Estimated by a model fitted to DFT

crystal & space group & case & theory & remark & result \\
\hline
3C-SiC & F-43m & diffusion of the Mg_Si-V_Si complex, q=+2 & ML-estimated r2SCAN & - & migration barrier 5.12 eV \\
monoclinic HfO2 & P21/c & complex formed by a substitutional Ba impurity at the Hf site and a substitutional La impurity at the Hf site (Ba_Hf–La_Hf) & surrogate HSE06 & - & pair binding energy for neutral defects (positive = bound) 0.7 eV \\
θ-Al2O3 & C2/m & complex formed by a substitutional In impurity at the Al site and a substitutional Na impurity at the Al site (In_Al–Na_Al) & surrogate HSE06 & - & pair binding energy for Fermi level at the conduction band minimum (positive = bound) 0 eV \\
wurtzite GaN & P63mc & Hf on Ga's site next to Sr on Ga's site & ML-predicted HSE06 & - & pair binding energy for neutral defects (positive = bound) 3.11 eV \\
HfZrO4 & Pc & Bi migration by the interstitial mechanism, ordered ferroelectric, charge +3 & surrogate HSE06 & - & migration barrier 1.9 eV \\
C & Fd-3m & Ge on C's site next to interstitial Na & ML-HSE06 & - & pair binding energy for Fermi level at the valence band maximum (positive = bound) -0.12 eV \\
monoclinic ZrO2 & - & complex formed by a substitutional Mg impurity at the Zr site and K in an interstitial position (Mg_Zr–K_i) & ML-estimated HSE06 & - & pair binding energy for Fermi level at the host's own trapped hole's level (positive = bound) 0.13 eV \\
α-quartz SiO2 & P3221 & complex formed by a substitutional As impurity at the O site and a substitutional P impurity at the Si site (As_O–P_Si) & ML-HSE06 & - & pair binding energy for neutral defects (positive = bound) 4.83 eV \\
β-Ga2O3 & - & complex formed by a substitutional Mg impurity at the Ga site and a substitutional Sr impurity at the Ga site (Mg_Ga–Sr_Ga) & ML-predicted HSE06 & shallow levels aren't counted & Ec − ε(+1/0) 3.48 eV \\
Ru & - & diffusion of the Al_Ru-V_Ru complex & surrogate r2SCAN & - & migration barrier 2.09 eV \\
wurtzite AlN & P63mc & Sn on Al's site next to interstitial Mn & surrogate HSE06 & shallow levels aren't counted & ε(+1/0) − Ev 4.12 eV \\